Estimates, from a fitted model

# ML-estimated volume per atom V₀ [Å³]; ML-estimated linear thermal expansion coefficient [ppm/K]; ML-estimated thermal conductivity λ [W/m·K]; ML-estimated polycrystalline bulk modulus [GPa]; ML-estimated formation enthalpy [eV per atom]
GdCuAg₂ intermetallic is 19.1, 16.5, 26.7, 77, -0.17
K₂CuH₄O₄ is 11.7, 21.0, 2.00, 32, -1.31
Ba₃Zn₀.₉₆Ni₀.₀₄N₂O is 22, 15.5, 1.20, 56, -1.24
strontium scandium hydride (Sr₂ScH₇) is 12.0, 15.0, 4.03, 45, -0.61
Cs₃NbMo₂Br₄Cl₉ is 31, 30.5, 0.57, 12, -1.54
CuH5C4Cs2OF2 is 14.6, 24.4, 0.96, 15, -0.79
CdEr₄Ge₄Nd₂ is 24, 12.0, 5.7, 75, -0.85
CsHgC₃Cl₃N₃ is 23, 31.3, 0.93, 9, -0.27
PrGe₀.₅Si₁.₅Zn₂ is 18.8, 14.2, 16.7, 80, -0.50
SiTlF5 is 15.4, 24.2, 1.02, 22, -3.01
barium platinum chloride (Ba₂PtCl₆) is 28, 28.8, 0.82, 28, -2.09
Rb₄Zr₂GeC₄O₁₆ is 14.2, 17.5, 1.53, 55, -2.33
potassium tantalum gold oxide (K₅Ta₂AuO₂) is 26, 23.5, 1.50, 35, -0.82
SrGe2C3 is 16.3, 11.1, 15.0, 73, -0.02
silver mercury molybdenum oxide (AgHg₃MoO₆) is 15.4, 15.4, 0.98, 64, -0.96
Sm₅CuPb₃ intermetallic is 28, 14.2, 5.1, 58, -0.68
RbBiC₂O₆ (P1̄) is 14.5, 31.6, 0.98, 32, -1.59
lanthanum silver cadmium arsenide (LaAgCdAs₂) is 24, 13.4, 1.54, 63, -0.75
VAgAs2S6 is 21, 18.6, 1.01, 27, -0.37
sodium tungsten fluoride (NaW₃F₁₃) is 14.1, 18.4, 1.93, 35, -2.61
Sr5PN5 is 18.9, 14.7, 2.06, 70, -0.97
LiBiNCl3O3 (P21/c) is 18.3, 29.2, 0.87, 23, -0.94
CaMgP2O7 is 11.6, 9.1, 2.64, 100, -3.01
La₂B₇Ir₃ is 12.3, 7.4, 15.5, 210, -0.66
TiZn0.1Cu0.9O3 is 10.2, 8.6, 3.24, 170, -2.34
calcium titanium zinc oxide (CaTi₄Zn₃O₁₂) is 10.4, 10.4, 2.44, 200, -2.89
niobium platinum phosphide (NbPtP) is 14.6, 8.9, 5.7, 230, -0.84
AgAl₂Se₃I is 27, 11.7, 0.64, 31, -0.85
AsV₃H₁₈C₆S₅.₇Te₀.₃O₆ is 12.1, 21.3, 1.61, 15, -0.61
RbSb3Mg2O10 (P4/mmm) is 13.3, 8.5, 2.90, 110, -2.09
AsCo3 is 12.0, 13.5, 8.1, 150, -0.14
lanthanum cobalt oxide (LaCo₃O₅) (Pbam) is 11.3, 12.6, 2.82, 150, -1.98